Rough figures, taken from calculations and perturbed at random.

Result for a Ga substitutional on Hf adjacent to a Si substitutional on Hf in ordered Hf₀.₅Zr₀.₅O₂ (Pc, ordered alloy), approximate HSE06 level, binding energy (positive if they attract) (Fermi level at mid-gap): 0.08 eV.
For the binding energy (positive if they attract) (F_O(-1) + N_O(-1) → F_O–N_O(-2)) for a F substitutional on O adjacent to a N substitutional on O in o-hafnia (Pca2₁), the approximate HSE06 value is -0.38 eV.
This section concerns a Ge substitutional on Ga adjacent to a Zn substitutional on Ga in β-gallium(III) oxide, whose binding energy (positive if they attract) (Ge_Ga(+1) + Zn_Ga(-1) → Ge_Ga–Zn_Ga(0)) in approximate r²SCAN is about 0.6 eV.
If you need the binding energy (positive if they attract) (Cl_S(+1) + Na_Zn(-1) → Cl_S–Na_Zn(0)) for Cl on S's site next to Na on Zn's site in zinc-blende ZnS (F-43m), approximate HSE06 gives 0.9 eV.
The approximate HSE06 value of the binding energy (positive if they attract) (C_Al(+1) + O_i(0) → C_Al–O_i(+1)) for a C substitutional on Al adjacent to the O self-interstitial in α-aluminum oxide is 1.1 eV.
Entry for a Ga substitutional on Sn adjacent to a Ta substitutional on Sn in tetragonal rutile tin dioxide: approximate PBE0 binding energy (positive if they attract) (Ga_Sn(-1) + Ta_Sn(+1) → Ga_Sn–Ta_Sn(0)) = 0.80 eV.
Estimated binding energy (positive if they attract) (Mg_Al(0) + Zr_Al(+1) → Mg_Al–Zr_Al(+1)) for a Mg substitutional on Al adjacent to a Zr substitutional on Al in α-aluminum oxide (approximate PBE0): 0.1 eV.
When N on O's site next to N on O's site in ZrSiO4 (I41/amd) is treated with approximate HSE06, the binding energy (positive if they attract) (N_O(0) + N_O(0) → N_O–N_O(0)) is about 1.1 eV.
The entry for La on Sr's site next to Mg on Ti's site in tetragonal SrTiO3 (I4/mcm) (remark: sensitive to the host's soft mode; the perfect host can distort, which the reference lacks; the host may rearrange around La_Sr–Mg_Ti(+1); the host may rearrange around Mg_Ti(0)) records the approximate HSE06 binding energy (positive if they attract) (La_Sr(+1) + Mg_Ti(0) → La_Sr–Mg_Ti(+1)) as about 0.0 eV.
Entry for Al on Zr's site next to La on Zr's site in HfZrO4 (Pc, an ordered alloy) (remark: the host may rearrange around Al_Zr–La_Zr(0)): approximate HSE06 binding energy (positive if they attract) (Al_Zr(0) + La_Zr(0) → Al_Zr–La_Zr(0)) = 1.3 eV.
For a Si substitutional on Hf adjacent to a Cu interstitial in monoclinic hafnia (remark: some electrons of Si_Hf(-2) may be the host's own), the approximate r²SCAN binding energy (positive if they attract) (Si_Hf(-2) + Cu_i(+1) → Si_Hf–Cu_i(-1)) is about 2.48 eV.
Approximate PBE0 predicts the binding energy (positive if they attract) (C_O(+4) + v_O(+2) → C_O–v_O(+6)) for C on O's site next to a vacancy of O in beta-Ga2O3 (C2/m) (remark: C_O–v_O(+6) may not be converged; the host may rearrange around C_O–v_O(+6)) to be about -1.8 eV.
For a Fe substitutional on Ga adjacent to a S substitutional on O in monoclinic gallium(III) oxide, the binding energy (positive if they attract) (Fe_Ga(0) + S_O(0) → Fe_Ga–S_O(0)) at the approximate HSE06 level of theory is -0.01 eV.
For Se on Si's site next to Sn on Si's site in diamond cubic Si (Fd-3m), the binding energy (positive if they attract) (Se_Si(+2) + Sn_Si(0) → Se_Si–Sn_Si(+2)) at the approximate r²SCAN level of theory is about 0.36 eV.
In the approximate HSE06 description of Be on Al's site next to Zn on Al's site in wurtzite AlN (P63mc), the binding energy (positive if they attract) (Be_Al(0) + Zn_Al(-1) → Be_Al–Zn_Al(-1)) is about 0.10 eV.
Approximate HSE06 | F on O's site next to La on Zr's site in HfZrO4 (Pc, an ordered alloy) | binding energy (positive if they attract) (Fermi level at mid-gap) | 0.2 eV
Question: For an O interstitial adjacent to an O interstitial in diamond-cubic germanium, what is the binding energy (positive if they attract) (Fermi level at the conduction band's bottom) in approximate HSE06? Answer: 0.8 eV.
The approximate r²SCAN binding energy (positive if they attract) (B_Si(-1) + N_O(-1) → B_Si–N_O(-2)) for B on Si's site next to N on O's site in HfSiO4 (I41/amd) is -0.63 eV.
